Values estimated by a neural network (not simulated directly)

Compound	Symmetry	System	Functional	Remark	Result
ScAlN2 (100) [wurtzite (11-20)] deposited on Na2Se (110), fit 3	-	-	ML-r2SCAN+rVV10	this method failed a lab check	W_sep 0.84 J m⁻²
amorphous Al47Ti41Be12 oxide	-	-	ML-r2SCAN	a learned potential made the glass	formation energy -2.99 eV atom⁻¹
Ti2Mn2Fe4Hg2C	P4/mmm	-	ML-r2SCAN	-	incompressibility 119 GPa
NaCa2W2IO12	No. 2	-	ML-r2SCAN	-	ε_∞ 3.47
Ba2Sn3Sb	Fmmm	(010) surface	an ML model of the study of adsorption in HSE06 (starting from r2SCAN's structures)	-	E_ads of CH3 (HSE06) 0.80 eV
zirconium iridium carbide Zr6IrC4	No. 63	(221) surface plane	ML-r2SCAN	-	surface energy per unit area 1.99 J m⁻²
Sc2Ti2Bi3RhO15	No. 62	-	ML-r2SCAN and HSE06	-	static k value 35.2
Be6BBr3F12	No. 160	-	ML-HSE06	-	predicted band gap 5.56 eV
barium iron sulfide BaFe2S4	No. 125	-	ML-r2SCAN+rVV10	-	κ_L (avg., isotopically pure, 300 K, r2SCAN-BTE) 4.2 W/m·K
Mn2Fe6Si15PdO40	No. 2	-	ML-r2SCAN+U	-	shear elastic modulus 43.1 GPa
In0.1875Ga0.8125As0.25Sb0.75/InxGa1−xAs (x = 0.5) heterojunction, coherently strained to (001)-oriented GaAs0.1875P0.8125	-	-	ML-HSE06 with spin–orbit coupling	this method failed a lab check	valence-band edge of In0.1875Ga0.8125As0.25Sb0.75 above that of In0.5Ga0.5As 0.86 eV
Cu3NbS4 (110)/trigonal Pr2O3 (0001)	-	-	ML-r2SCAN+rVV10 with HSE06 band edges	4f levels left out	valence-band edge of Cu3NbS4 above that of Pr2O3 1.39 eV
sodium cobalt oxide NaCoO2	No. 194	-	ML-r2SCAN+U	-	ε_∞ 5.04
rubidium barium lead antimonide Rb2BaPbSb2	No. 26	-	ML-r2SCAN+rVV10	-	effective hole mass 0.53 mₑ
YTa2O5N	Pna21	La on Y's site	ML-r2SCAN with HSE06 band edges	further charges may be stable	(0/+1) level relative to the valence band maximum 0.71 eV
amorphous SiO2–Li2O–ZrO2 (61.7 mol% SiO2, 23.5 mol% Li2O, 14.8 mol% ZrO2)	-	-	ML-r2SCAN+rVV10	a learned potential made the glass	formation energy -2.93 eV atom⁻¹